Estimated by a model fitted to DFT

surrogate r2SCAN+rVV10 run on Fm-3m NdSe(100) on Fm-3m KBr(100) (remark: this method failed a lab check: work of separation) finished: work of separation = 0.3 J/m²
surrogate r2SCAN+rVV10 run on MgAu(110)/LaAsTe(001) (remark: this method failed a lab check: work of separation) finished: work of separation = 1 J/m²
surrogate r2SCAN+rVV10 run on NbAs(101)/CuS(0001) finished: work of separation = 2.5 J/m²
surrogate r2SCAN+rVV10 run on Pm-3n V3Si(110) on P4/nmm BaHBr(001) (remark: this method failed a lab check: work of separation) finished: work of separation = 0.6 J/m²
surrogate r2SCAN+rVV10 run on ZrH2(112)/Mg3P2(110) (remark: this method failed a lab check: work of separation) finished: work of separation = 1.5 J/m²
surrogate r2SCAN+rVV10 run on LaH2(111)/Ba2Nb5O9(001) finished: work of separation = 1.4 J/m²
surrogate r2SCAN+rVV10 run on CsCl(110)/La2O2S(01-11) finished: work of separation = 0.3 J/m²